Approximate values: calculated results with some random noise added.

Approximate hybrid DFT (HSE06) predicts the pair binding energy (energy released on pairing) for C$_{\mathrm{Al}}$[+] + C$_{\mathrm{O}}$[4+] → (C$_{\mathrm{Al}}$–C$_{\mathrm{O}}$)[5+] for a defect pair of carbon incorporated on the aluminum sublattice and carbon incorporated on the oxygen sublattice in corundum (Al$_{2}$O$_{3}$) (remark: C_Al–C_O(+5) may not be converged; the host may rearrange around C_Al–C_O(+5); C_O(+4) may not be converged; a level of C_Al–C_O may be missing) to be about 2.6 eV.
For the pair binding energy (energy released on pairing) for neutral defects for a defect pair of gallium incorporated on the magnesium sublattice and an oxygen vacancy defect in cubic MgO (No. 225), the approximate hybrid DFT (HSE06) value is 1.15 eV.
The approximate PBE0 prediction for the (2−/0) CTL above the VBM of La on Hf's site next to interstitial H in HfSiO4 (I41/amd) is 5.21 eV.
If approximate hybrid DFT (HSE06) is used for a defect pair of nitrogen incorporated on the oxygen sublattice and hydrogen in an interstitial position in beta-Ga$_{2}$O$_{3}$, the resulting pair binding energy (energy released on pairing) for neutral defects is 2.8 eV.
In the approximate hybrid DFT (HSE06) description of sulfur substituted for nitrogen at the interface of AlN grown on GaN(0001) (2.85·10¹⁴ at./cm²), the site energy when replacing nitrogen in the interior of GaN, with the main interface site taken as zero is about -0.01 eV.
This section concerns cobalt hopping between interstitial positions in zinc-blende BN (No. 216, q=0, unpaired electrons: 1), whose three-dimensional migration energy in approximate DFT (r2SCAN) is 1.55 eV.
With approximate hybrid DFT (HSE06), the pair binding energy (energy released on pairing) for neutral defects for a defect pair of beryllium incorporated on the gallium sublattice and an arsenic vacancy defect in CuAu-type In$_{0.5}$Ga$_{0.5}$As (ordered alloy structure) is 0.9 eV.
Within approximate hybrid DFT (HSE06), the pair binding energy (energy released on pairing) for neutral defects for As on Ga's site next to C on As's site in zinc-blende GaAs (F-43m) comes to 1.37 eV.
For the interfacial segregation energy relative to bulk In$_{0.25}$Ga$_{0.75}$As for C in place of As at the interface of In0.25Ga0.75As on GaAs(001) (1.56×10¹⁴ per cm²), the approximate hybrid DFT (HSE06) value is about 0.09 eV.
Note that the approximate hybrid DFT (HSE06) (0/+) CTL below the CBM for lanthanum incorporated on the hafnium sublattice in monoclinic HfO$_{2}$ (No. 14) (remark: the host may rearrange around La_Hf(+1)) is 5.6 eV.
This section concerns the GaAs–Al$_{0.75}$Ga$_{0.25}$As$_{0.8125}$P$_{0.1875}$ heterointerface, coherently strained to (001)-oriented GaAs, whose E$_{c}$(Al$_{0.75}$Ga$_{0.25}$As$_{0.8125}$P$_{0.1875}$) - E$_{c}$(GaAs) in approximate HSE06 with spin–orbit coupling is about 0.2 eV.
The approximate r²SCAN (VASP, on a learned potential's structure, mesh ang: 32) mean segregation energy ΔE$_{seg}$ per point defect for a Σ11(113) grain boundary in rhodium, modeled in a 2-fold cell with phosphorus replacing the host atom at the small-volume site is -0.41 eV.
For the three-dimensional migration energy for migration of the In$_{\mathrm{Ni}}$–Vac$_{\mathrm{Ni}}$ pair in fcc Ni (No. 225), the approximate DFT (r2SCAN) value is 1.30 eV.
Question: For migration of the Ti$_{\mathrm{Sn}}$–Vac$_{\mathrm{Sn}}$ pair in rutile SnO$_{2}$ (No. 136, q=-4), what is the maximum E$_{saddle}$ among steps that move the dopant in approximate DFT (r2SCAN)? Answer: 1.97 eV.
Note on a vertical HfNBr/In2Se3-tet heterostructure of monolayers: E$_{c}$(HfNBr) - E$_{c}$(In$_{2}$Se$_{3}$-tet) with approximate r²SCAN+rVV10 with HSE06 band edges is about -0.17 eV.
For the GaAs–In$_{0.0625}$Al$_{0.1875}$Ga$_{0.75}$As heterointerface, coherently strained to (001)-oriented GaAs, the E$_{c}$(In$_{0.0625}$Al$_{0.1875}$Ga$_{0.75}$As) - E$_{c}$(GaAs) expected from approximate HSE06 with spin–orbit coupling is 0.0 eV.
Applied to Sn substituting for Al, Ga or In at the In$_{0.5}$Al$_{0.5}$P/In$_{0.5}$Ga$_{0.5}$P(001) interface (0.78·10¹⁴ at./cm²), approximate DFT (r2SCAN) gives the interfacial segregation energy relative to bulk In$_{0.5}$Al$_{0.5}$P as about -0.08 eV.
